Properties predicted by machine learning for real and hypothetical materials.

tetragonal Se₄SnZn₂ (space group I-4, No. 82), substitutional Ga impurity at the Sn site by ML-DFT-HSE06 (remark: further charges may be stable) → charge-state transition level (0/-1) referenced to the VBM 0.12 eV